Rh2SnTe in No. 14, (110) face by ML-r2SCAN meta-GGA -> work function Φ 4.65 eV
Ba3Fe6Ga2 in No. 229 by ML-r2SCAN meta-GGA -> bulk modulus K 41.5 GPa
Nb (columbium), dilute V impurity by ML-r2SCAN meta-GGA -> solution energy relative to the elemental solute 0.25 eV
Al7Na2P9Zn2 in No. 160 by ML-r2SCAN+rVV10 -> effective mass of a hole (m*h) 0.85 m_e
HfP2O7 (hafnium diphosphate) in No. 2 by ML-r2SCAN meta-GGA -> orientation-averaged linear expansion coefficient α(300 K) 4.3 ppm/°C
CsCd(CO2)3 in R3 by ML-r2SCAN meta-GGA -> effective mass of a hole (m*h) 5.1 m_e
As6Ca2MgSiSn2 in No. 122 by ML-r2SCAN meta-GGA -> CBM effective mass 0.29 m_e
Ca3NiSb3 in C2/m by ML-r2SCAN+rVV10 -> heat of formation -0.91 eV atom⁻¹
Ba2O7PbPt2 in No. 113, barium interstitial migration, ion charge: 2, path: the easiest by ML-HSE06 on a learned potential's paths -> diffusion barrier 0.57 eV
Y6MnIn2Sn5Ir4Rh3 in Amm2 by ML-r2SCAN meta-GGA -> estimated band gap 0.00 eV
Bi2InSc6 in No. 64 by ML-r2SCAN meta-GGA -> Drude plasma energy ħΩ_p 1.68 eV
Ag3S4V in No. 215, Ag–V exchange defect, charge: 0 by ML-r2SCAN meta-GGA -> swap energy ΔE_swap for two nearby atoms 3.09 eV
Li2SrSiO4 (lithium strontium orthosilicate) in No. 2 by ML-PBEsol+U -> electronic part of the relative permittivity (εel) 2.94
In0.1875Ga0.8125Sb/In0.6875Al0.3125As0.5Sb0.5 on GaSb(001) by ML-HSE06+SOC (remark: this method failed a lab check) -> VBM of the first layer relative to the second layer 0.40 eV
BaO10Si3Y2 in No. 11 by ML-HSE06 hybrid DFT -> estimated band gap 6.72 eV
AlB3 in No. 191, (21-31) face by ML-r2SCAN meta-GGA -> work function Φ 4.40 eV